Machine-learned estimates follow: all values approximate what the named method would give, and none is a calculation or measurement. Some random noise has been added.

The solute segregation energy (energy with the dopant at its preferred interface site less that with it in the semiconductor) for the Ni interstitial in the interfacial region of VN/Si (110) (remark: an idealized interface), according to ML-predicted r2SCAN, is -0.34 eV.
With ML-predicted HSE06, the pairing energy (neutral defects, positive = bound) for the F–Ca complex (F_{i}–Ca_{Ge}) in zinc blende SiGe (compositionally ordered alloy) is about 2.41 eV.
The ML-predicted r2SCAN number for the dopant segregation energy (best interface site relative to the semiconductor interior, negative if the interface is preferred) of a single Al atom replacing Ge located at the Ge (001)/Pb boundary (remark: an idealized interface) is -0.1 eV.
In ML-predicted HSE06, the binding energy (positive if they attract) (between neutral defects) associated with the Ta-S pair ($\mathrm{Ta_{Si}}$–$\mathrm{S_{Si}}$) in zinc-blende SiGe (compositionally ordered alloy) is 0.8 eV.
If ML-predicted r2SCAN is used for an interface between LaC$_{2}$ and Si (001) containing the Cr interstitial (remark: an idealized interface), the resulting interface segregation energy (lowest-energy interface site minus semiconductor bulk site) is about -1.3 eV.
At the ML-predicted HSE06 level, the capture energy (drop in energy on adding one neutral interstitial to the neutral cluster) for a vacancy whose nearest neighbours include four Zn in diamond cubic Si (Fd-3m) with interstitial Al attached is 3.2 eV.
The ML-predicted HSE06 result for the complex binding energy (neutral pair from neutral constituents, energy cost of separating the pair) of C on O's site next to interstitial Na in α-Al2O3 (R-3c) is 4.77 eV.
Note that the ML-predicted r2SCAN relaxed work of adhesion for rock salt-type ZrN (001) coated with Sn (100), with O at 3/4 monolayer coverage at the boundary (remark: not checked against measurements) is 0.05 J/m^2.
Evaluating the binding energy for neutral defects (positive if bound) for interstitial Co next to interstitial Pd in diamond-cubic Ge (Fd-3m) with ML-predicted HSE06 gives 1.2 eV.
The predicted association energy for neutral defects (isolated defects minus complex) for a pair made of a tin-for-silicon substitution and iron at an interstitial site in alpha-quartz silicon(IV) oxide (P3_221, No. 154), using ML-predicted HSE06, is 1.3 eV.
